Machine-learning estimates, not calculations

| compound | symmetry | case | theory | remark | result |
|---|---|---|---|---|---|
| α-Al2O3 | - | Mo replacing an Al atom next to a Li atom at an interstitial site | ML-predicted HSE06 | shallow levels aren't counted | thermodynamic +2/+1 level above the valence band 3.92 eV |
| 4H-SiC | - | C on Si's site next to Se on Si's site | ML-predicted HSE06 | shallow levels aren't counted | position of the +1/0 level above the VBM 2.11 eV |
| fluorite CaF2 | - | F vacancy beside O at a F site | estimated HSE06 | shallow levels aren't counted | position of the +1/0 level above the VBM 3.37 eV |
| In0.5Ga0.5As, with In and Ga in alternate (001) planes (the real alloy is mostly random) | - | complex of Ti in place of one In atom and an extra, interstitial H atom | estimated HSE06 | shallow levels aren't counted | E(+2/0) − E_VBM 0.47 eV |
| SiGe, ordered as zinc blende (the real alloy is random) | - | Se on Ge's site next to interstitial Na | ML-HSE06 | shallow levels aren't counted | transition level above valence band (+1/0) 1.04 eV |
| zinc-blende ZnS | - | N on S's site next to Te on S's site | surrogate HSE06 | shallow levels aren't counted | ε(+1/-1) referenced to the valence band edge 0.75 eV |
| 2H-MoS2 | P63/mmc | nearest-neighbor pair of hafnium on the molybdenum site and fluorine at a sulfur site | surrogate HSE06 | shallow levels aren't counted | transition level for -1/-2 relative to the VBM 1.39 eV |
| zinc-blende GaAs | - | Mg on Ga's site next to interstitial Ga | surrogate HSE06 | shallow levels aren't counted | transition level for +2/0 relative to the VBM 0.89 eV |
| monoclinic HfO2 | - | Na occupying one Hf site adjacent to an empty Hf lattice site | ML-estimated HSE06 | shallow levels aren't counted | ε(0/-1) above the valence band maximum 0.98 eV |
| bulk hexagonal BN | - | complex of a vacant B site and interstitial Cr | ML-predicted HSE06 | shallow levels aren't counted | transition level above valence band (+1/0) 1.93 eV |
| silicon | - | Pt occupying one Si site in the first coordination shell of Pd on the Si sublattice | ML-predicted HSE06 | shallow levels aren't counted | ε(+2/+1) above the valence band maximum 0.06 eV |
| hexagonal La2O3 | - | Ga_La-Zr_La pair | surrogate HSE06 | shallow levels aren't counted | -1/-3 level relative to the VBM 4.89 eV |
| bixbyite In2O3 | - | Ca_In substitutional defect and the N-on-O substitution on neighbouring sites | ML-estimated HSE06 | shallow levels aren't counted | transition level for +3/+2 relative to the VBM 1.23 eV |
| 2H-WSe2 | - | complex of a C_W substitution and a Sr_W substitution | estimated HSE06 | shallow levels aren't counted | energy of the -1/-2 transition above the valence band top 0.85 eV |
| tetragonal SrTiO3 | - | substitutional Sb on the Sr site as a nearest neighbour of one Ba atom in place of a host Ti atom | ML-predicted HSE06 | shallow levels aren't counted | transition level above valence band (+2/+1) 1.12 eV |
| wurtzite GaN | - | C on N's site next to interstitial O | surrogate HSE06 | shallow levels aren't counted | position of the +5/+4 level above the VBM 0.04 eV |
| rock-salt MgO | - | Ga_Mg-In_Mg complex | estimated HSE06 | shallow levels aren't counted | location of ε(0/-1) above the valence band edge 6.39 eV |
| sphalerite ZnSe | - | Mo_Zn substitution next to substitutional rhenium on the zinc sublattice | surrogate HSE06 | shallow levels aren't counted | E(+3/+2) − E_VBM 0.22 eV |
| zinc-blende GaSb | F-43m | Ga on Sb's site next to Mg on Ga's site | ML-estimated HSE06 | shallow levels aren't counted | -2/-3 level, VBM-referenced 0.71 eV |
| C | Fd-3m | I atom occupying a C site paired with a Sc atom occupying a C site | ML-estimated HSE06 | shallow levels aren't counted | ε(0/-1) above the valence band maximum 4.63 eV |
| alpha-quartz SiO2 | P3221 | interstitial Li paired with a Na atom at an interstitial site | ML-predicted HSE06 | shallow levels aren't counted | +2/0 ionization level above the VBM 5.12 eV |
| zinc-blende InP | - | Sn_In-Cl_i pair | ML-HSE06 | shallow levels aren't counted | transition level above valence band (+2/0) 0.47 eV |
| Hf0.5Zr0.5O2 in hafnia's polar orthorhombic form, with Hf and Zr in alternate (001) planes | - | vacancy on the Hf sublattice as a nearest neighbour of one N atom in an interstitial position | surrogate HSE06 | shallow levels aren't counted | +2/+1 level relative to the VBM 0.99 eV |
| wurtzite BeO | - | Ga on the Be sublattice adjacent to W on the Be sublattice | ML-HSE06 | shallow levels aren't counted | position of the +3/+2 level above the VBM 4.01 eV |
| bixbyite Sc2O3 | - | Cl_O substitutional defect immediately neighbouring one N atom in place of a host O atom | ML-predicted HSE06 | shallow levels aren't counted | +5/+3 level relative to the VBM 1.11 eV |
| monoclinic ZrO2 | P21/c | Ti_Zr-Ti_Zr complex | ML-estimated HSE06 | shallow levels aren't counted | 0/-1 level, VBM-referenced 3.68 eV |
| rutile GeO2 | P42/mnm | Zr on Ge's site next to interstitial N | ML-HSE06 | shallow levels aren't counted | +3/+2 thermodynamic level (from VBM) 0.34 eV |
| rutile SnO2 | - | 1NN complex of the Zn-on-Sn substitution with the Li_i defect | ML-HSE06 | shallow levels aren't counted | +1/0 ionization level above the VBM 0.52 eV |
| β-Ga2O3 | C2/m | first-neighbour pair formed by an interstitial C atom and an interstitial Ni atom | ML-HSE06 | shallow levels aren't counted | location of ε(+2/+1) above the valence band edge 2.83 eV |
| w-AlN | - | single N vacancy and the Al_N substitutional defect side by side | ML-HSE06 | shallow levels aren't counted | position of the +3/+2 level above the VBM 2.18 eV |
| alpha-SnO | - | interstitial K atom in the first coordination shell of Al occupying one Sn site | ML-estimated HSE06 | shallow levels aren't counted | (+1/0) level measured from the valence band maximum 0.05 eV |
| crystalline InGaZnO4, with Ga and Zn ordered in rows | - | Na occupying one Zn site next to the W_In substitutional defect | ML-estimated HSE06 | shallow levels aren't counted | +1/0 level, VBM-referenced 2.94 eV |